1. Hf3AuC [Cmcm]: ML-DFT (r2SCAN) reflectance (633 nm) 54.4 %
2. La2In3Ga3 [Pmmm]: ML-r²SCAN+rVV10 reflectance (633 nm) 73.9 %
3. Sc2Rh5B2P [P4/mbm]: ML-DFT (r2SCAN) reflectance (633 nm) 49.8 %
4. Gd5Al3 [P63/mcm]: ML-DFT (r2SCAN) reflectance (633 nm) 51.9 %